Surrogate-model predictions

{"compound": "hexagonal La2O3", "system": "Ag_int in the 0 charge state", "method": "ML-r2SCAN", "kinetic barrier to long-range diffusion [eV]": 0.76}
{"compound": "zinc-blende GaAs", "space_group": "F-43m", "system": "Sc atom occupying a Ga site next to Sr replacing a Ga atom", "method": "ML-estimated HSE06", "remark": "shallow levels aren't counted", "transition level for +1/0 relative to the VBM [eV]": 0.05}
{"compound": "monoclinic HfO2", "system": "nearest-neighbour configuration of the O monovacancy and the N_i defect", "method": "ML-predicted HSE06", "binding energy (Fermi level at the conduction band's bottom) [eV]": 0.59}
{"compound": "C-type Y2O3", "system": "Sr_Y-O_i pair", "method": "estimated HSE06", "defect-pair binding energy for Sr_Y(-1) + O_i(-2) → Sr_Y–O_i(-3) [eV]": -0.38}